# A fitted model's guesses for possibly hypothetical materials (not simulated directly)

Task: estimate the ML-r2SCAN meta-GGA result for the ScFe2Ga4(001) surface [I4/mmm, No. 139].
Answer: surface energy 1.43 J/m²

Q: What does ML-r2SCAN+rVV10 give for monolayer PtTe2 on a Ti (0001) electrode?
A: The unrelaxed work of separation is 2.27 J/m².

Task: estimate the ML-HSE06+D3 result for Pb3GeS8 [P4/m, No. 83].
Answer: estimated band gap 1.19 eV

Q: What does ML-r2SCAN meta-GGA give for La2PdZn4Si3 [Immm, No. 71]?
A: The estimated band gap is 0.00 eV.